ordered In0.5Ga0.5As (P-4m2, tetragonal), magnesium incorporated on the indium sublattice (MgIn), in the growth environment that most promotes this defect by ML-r2SCAN+rVV10 with HSE06 band edges (remark: further charges may be stable) -> formation energy for EF in the middle of the band gap 0.4 eV
Tl(0001) on NaCl(001) (rock salt structure) by ML-r2SCAN+rVV10 (remark: this method failed a lab check) -> ideal work of separation 0.3 J m-2
Fd-3m ZnRh2O4(100) on P21/c Ca3WO6(001) by ML-r2SCAN+rVV10 with HSE06 band edges -> valence band lineup (ZnRh2O4 measured from Ca3WO6) 1.3 eV
interface between CuPd(110) and matlockite-type LaOCl(001) by ML-r2SCAN+rVV10 with HSE06 band edges -> electron injection barrier 2.0 eV
1L-GaTe/ZrC(100) by ML-r2SCAN+rVV10 -> ideal work of separation (unrelaxed) 0.4 J m-2
a-Si0.25Sb0.16Se0.59 by ML-r2SCAN+D3 (remark: a learned potential made the glass) -> predicted band gap excluding tail states 1.9 eV
1L-TiS3/Pt(100) by ML-r2SCAN+rVV10 with HSE06 band edges (remark: this method failed a lab check) -> electron injection barrier 0.2 eV
a-Ga0.2Zr0.02Sb0.03Se0.75 by ML-r2SCAN with HSE06's shift (remark: a learned potential made the glass; this method failed a lab check) -> predicted band gap energy by the Tauc method 1.3 eV
SrSmCaSbO6 (Pc, monoclinic) by ML-DFT-r2SCAN -> compression modulus 138 GPa
YH2/CdSe(10-10) stack by ML-r2SCAN with HSE06 band edges (remark: this method failed a lab check) -> electron injection barrier -0.4 eV
P63mc GaN(11-20)/Pnma Sb2Se3(100) by ML-r2SCAN+rVV10 with HSE06 band edges -> valence band lineup (GaN measured from Sb2Se3) -0.8 eV
NbTaLi2O6 (R3, rhombohedral), nitrogen incorporated on the oxygen sublattice (NO), in the growth environment that most promotes this defect by ML-r2SCAN with HSE06 band edges (remark: further charges may be stable) -> formation energy for EF in the middle of the band gap 2.2 eV
GaLuSi (Cmcm, orthorhombic) by ML-DFT-r2SCAN -> G-modulus 60 GPa
Cs2LiVO4 (I-4), (123) surface, from the bulk band edges by ML-DFT-r2SCAN -> ionization potential 5.1 eV
AlRe/amorphous SiO2 stack by ML-DFT-r2SCAN (remark: a learned potential made the glass) -> work of separation W_sep without relaxation 0.9 J m-2
bilayer TaIrS4 by ML-r2SCAN+rVV10 (remark: this method failed a lab check) -> W_sep 0.34 J m-2